Learned estimates of DFT results for materials that may not exist (not first-principles results)

Bi2YS4H (space group P4/mmm) by ML-r2SCAN+rVV10 shifted to the HSE06 gap => refractive index at 589 nm 3.68
monoclinic CsSc5S8 (space group No. 12) by ML-r2SCAN shifted to the HSE06 gap => refractive index at 589 nm 2.64
Te16H10Fe4O12S4 (space group P-1) by ML-r2SCAN+rVV10 shifted to the HSE06 gap => refractive index at 589 nm 3.17
triclinic V3O2(GaO4)2 (space group No. 2) by ML-r2SCAN shifted to the HSE06 gap => refractive index at 589 nm 2.33
LiAg2GaCl6 (space group R3) by ML-r2SCAN shifted to the HSE06 gap => refractive index at 589 nm 1.89
monoclinic Na2Ra2CaAl4Cl20 (space group No. 14) by ML-r2SCAN shifted to the HSE06 gap => refractive index at 589 nm 1.69
monoclinic C4H8N12O6 (space group No. 14) by ML-r2SCAN+rVV10 shifted to the HSE06 gap => refractive index at 589 nm 1.83
monoclinic SrNSbTe3 (space group No. 11) by ML-r2SCAN+rVV10 shifted to the HSE06 gap => refractive index at 589 nm 4.32
monoclinic Tl2NpTeSe4 (space group No. 10) by ML-r2SCAN+rVV10 shifted to the HSE06 gap => refractive index at 589 nm 3.67
monoclinic CsCeIn4SeS7 (space group No. 8) by ML-r2SCAN+rVV10 shifted to the HSE06 gap => refractive index at 589 nm 2.25
monoclinic TlFe2Br6 (space group No. 5) by ML-r2SCAN+U+rVV10 shifted to the HSE06 gap => refractive index at 589 nm 2.13
tetragonal NaMnInF6 (space group No. 102) by ML-r2SCAN+U shifted to the HSE06 gap => refractive index at 589 nm 1.45
Na3Np7Sc2Cu3Te6O12 (space group P-4m2) by ML-r2SCAN shifted to the HSE06 gap => refractive index at 589 nm 3.03
Ca2AuMoO6 (space group C2/m) by ML-r2SCAN+U shifted to the HSE06 gap => refractive index at 589 nm 2.61
rhombohedral RbAsF6 (space group No. 166) by ML-r2SCAN shifted to the HSE06 gap => refractive index at 589 nm 1.39
monoclinic Ge4H14Cl4HgN2 (space group No. 14) by ML-r2SCAN+rVV10 shifted to the HSE06 gap => refractive index at 589 nm 1.94
tetragonal AgCuAl2Se4 (space group No. 82) by ML-r2SCAN shifted to the HSE06 gap => refractive index at 589 nm 2.67
C9H15Pa3O (space group P-1) by ML-r2SCAN+rVV10 shifted to the HSE06 gap => refractive index at 589 nm 2.18
triclinic CdBr2Cl3 (space group No. 2) by ML-r2SCAN+rVV10 shifted to the HSE06 gap => refractive index at 589 nm 2.11
NaScSi2O6 pyroxene by ML-r2SCAN shifted to the HSE06 gap => refractive index at 589 nm 1.68
tetragonal Ba4PbCl10 (space group No. 87) by ML-r2SCAN+rVV10 shifted to the HSE06 gap => refractive index at 589 nm 1.84
monoclinic S6H6N4Te (space group No. 14) by ML-r2SCAN+rVV10 shifted to the HSE06 gap => refractive index at 589 nm 2.41
trigonal BiGaV2O8 (space group No. 164) by ML-r2SCAN shifted to the HSE06 gap => refractive index at 589 nm 2.20
orthorhombic SrB4Se7 (space group No. 31) by ML-r2SCAN shifted to the HSE06 gap => refractive index at 589 nm 2.76